According to ML-DFT (r2SCAN), Mg2SiB2O7 (space group P-421m) has a static k value of 8.

At the ML-r2SCAN and r2SCAN+rVV10 level, Ca7SrBr2Cl14 (space group Cmcm) shows a static k value of 7.

At the ML-DFT (r2SCAN) level, RhPtSrO6 (space group P312) shows a static k value of 21.

According to ML-DFT (r2SCAN), BaTeF (space group P21/c) has a static k value of 13.

At the ML-HSEsol level, MgCaZn2Te4 (space group Pmm2) shows a static k value of 9.

At the ML-r2SCAN+U and HSE06 level, MgGa2F6 (space group C2/c) shows a static k value of 6.2.

According to ML-r2SCAN+U and HSE06, V2LiNa3Rb2Cl12 (space group C2/c) has a static k value of 7.

At the ML-r2SCAN and r2SCAN+rVV10 level, SnInCsCl6 (space group P312) shows a static k value of 8.

At the ML-DFT (r2SCAN) level, MoSr3O6 (space group Cmc21) shows a static k value of 10.

At the ML-r2SCAN+rVV10 level, Pb2Cs2Se3 (space group I213) shows a static k value of 12.

At the ML-DFT (r2SCAN) level, C12H17NS2 (space group P21) shows a static k value of 3.8.

At the ML-PBEsol+U level, Mn2O4H (space group Pm) shows a static k value of 14.

According to ML-r2SCAN and r2SCAN+rVV10, Mg3NbSiSe7 (space group P63) has a static k value of 14.

According to ML-DFT (r2SCAN), TlYB2O6 (space group R-3) has a static k value of 13.

At the ML-r2SCANh level, Sn2Sb2Pd4Se3O8 (space group P21/m) shows a static k value of 15.

At the ML-DFT (r2SCAN) level, FeAlBaS4 (space group Cm) shows a static k value of 11.